| Crystal | Space group | Case | Method | Remark | Result |
|---|---|---|---|---|---|
| Pb on N-terminated diamond(001) | - | - | ML-r2SCAN with HSE06 band edges | this method failed a lab check | n-SBH 3.4 eV |
| SrMg5Si2 | Immm | (100) surface | ML-r2SCAN | - | vacuum work function 3.5 eV |
| C11H16IO5P | #4 | - | ML-r2SCAN+rVV10 | - | compression modulus 12 GPa |
| MnV deposited on a-ZrO2 | - | - | ML-r2SCAN | a learned potential made the glass | unrelaxed W_sep 3.5 J m⁻² |
| C15H20N2O | #9 | - | ML-r2SCANh | without LO-TO splitting | ω_max(Γ) 3243 cm⁻¹ |
| Nd21Al21Co18Pt10Rh2 | #5 | - | ML-r2SCAN | - | E_form -0.7 eV per atom |
| PtSi (101) on top of Xe (100) | - | - | ML-r2SCAN+rVV10 | this method failed a lab check | work of separation 0.2 J m⁻² |
| Rb2MoF7 | #31 | - | ML-HSE06+D3 | - | E_form -2.8 eV per atom |
| TiW (110) [bcc (110)]/Y3TaO7 (110) | - | - | ML-r2SCAN+rVV10 with HSE06 band edges | this method failed a lab check | n-SBH 0.7 eV |
| V3Fe5As2O20 | #13 | - | ML-PBEsol+U | - | low-frequency dielectric constant 23 |
| MgBeTe2 | #122 | hydrogen interstitial | an ML model of the study of a defect (r2SCAN+rVV10, against HSE06's band edges) | further charges may be stable | defect formation energy E_f (EF at midgap, most favorable chemical potentials) 1.6 eV |
| GeSbTe | #12 | - | ML-rev-vdW-DF2 | - | predicted VBM–CBM gap 0.0 eV |
| amorphous Nb78Hf17Pb5 oxide | - | - | ML-r2SCAN | a learned potential made the glass | total dielectric constant (electronic + ionic) 22 |
| V2F | C2 | - | ML-r2SCAN | - | Drude plasma energy ħΩ_p 1.9 eV |
| Y2ReRh3 | R-3m | (0001) surface | ML-r2SCAN+rVV10 | - | vacuum work function 2.9 eV |
| Cr6CO2N3 | #12 | - | ML-r2SCAN | - | Drude plasma energy ħΩ_p 1.7 eV |
| Fm-3m LiF(100) on Fm-3m NaBr(110) | - | - | ML-r2SCAN+rVV10 with HSE06 band edges | - | VBO (LiF relative to NaBr) -3.3 eV |
| crystalline CdZr on amorphous ZrO2 with 2 O/nm² between them | - | - | ML-r2SCAN | a learned potential made the glass; this method failed a lab check | effective gate work function φm,eff 3.6 eV |
| amorphous Ge23Al15Sb6Se56 | - | - | ML-r2SCAN+rVV10 | a learned potential made the glass | ρ 4.5 g/cm3 |
| ordered AgInTe0.5Se1.5 | #5 | - | ML-r2SCAN+rVV10 | - | direction-averaged phonon thermal conductivity of the isotopically pure crystal at 300 K from the Boltzmann transport equation with r2SCAN 0.7 W/(m K) |
| TiV2Pd | P42/mmc | (111) surface | ML-RPBE | - | H adsorption energy (RPBE) -0.9 eV |
| ordered Hg0.625Zn0.375S | #119 | nitrogen replacing sulfur | ML-HSE06 | further charges may be stable | trap level Et − Ev (−/0) 0.3 eV |
| Co3CuC | #221 | - | ML-r2SCAN | - | resistivity ρ at 300 K 37 micro-ohm cm |
| LiAlGe2P4(100) | #82 | - | ML-r2SCAN+rVV10 | - | surface formation energy 1.0 J m⁻² |